A fitted model's guesses for possibly hypothetical materials:

With ML-r2SCAN meta-GGA, we obtain for amorphous Zr92Sr8 oxide (remark: a learned potential made the glass) a low-frequency dielectric constant of 22.9.

Calculations on Zn16B16S35O5 (Pm) with ML-r²SCAN+rVV10 (remark: without LO-TO splitting) yield a highest optical phonon frequency at Γ of 1155 cm^-1.

Calculations on Cd3Pt on an a-SiO2 substrate with ML-r2SCAN meta-GGA (remark: a learned potential made the glass; this method failed a lab check) yield an effective work function of the metal on the dielectric of 3.78 eV.

With ML-HSE06 hybrid DFT, we obtain for Eu5V3O7Cl6 (Pmmn) a predicted electronic band gap of 0.90 eV.

Calculations on melt-quenched amorphous Te89Si6Ge5 with ML-r²SCAN+rVV10 (remark: a learned potential made the glass) yield a ΔE_form of 0.10 eV/atom.

Calculations on LaCu2(10-11) (P6/mmm)/Cu2ZnSnS4(100) (I-4) with ML-r²SCAN+rVV10 (remark: this method failed a lab check) yield a work of separation W_sep of 2.34 J/m².

Calculations on the (001) face of Fe7Al (I4/mmm) with ML-r2SCAN meta-GGA yield a ΔE_O* (r2SCAN) of -1.20 eV.

With ML-r2SCAN meta-GGA, we obtain for melt-quenched amorphous Se53Si42Ge5 (remark: a learned potential made the glass) a low-frequency dielectric constant of 7.9.

Calculations on crystalline NiOs on an a-Al2O3 substrate with ML-r2SCAN meta-GGA (remark: a learned potential made the glass) yield a work of adhesion W_ad for rigid separation of 1.49 J/m².

Calculations on Sr23In21Ga17Pd (P6422) with ML-r2SCAN meta-GGA yield a B_0 of 39.8 GPa.

Calculations on melt-quenched amorphous As35Al33Se32 with ML-r²SCAN with HSE06's shift (remark: a learned potential made the glass; this method failed a lab check) yield a predicted Tauc bandgap E_g of 1.94 eV.

With ML-r²SCAN with HSE06 band edges, we obtain for a Si self-interstitial (Si_i) in Li2MgSi (P-43m) (in the growth that favours it most) (remark: further charges may be stable) an energy of defect formation with the Fermi level at the gap centre of 2.99 eV.